{"compound": "a-Zr7Nb6S87 (at.%)", "method": "ML-r²SCAN+rVV10", "remark": "a learned potential made the glass", "E [GPa]": 15}
{"compound": "K2In2Si4Bi2O15", "space_group": "C2", "system": "Ti-on-Si substitution (Ti_Si)", "method": "an ML model of the study of a defect (r²SCAN+rVV10, against HSE06's band edges, with one trapped carrier's self-interaction removed)", "remark": "further charges may be stable", "ΔE_f of the defect at midgap under optimal growth conditions for its formation [eV]": 0.7}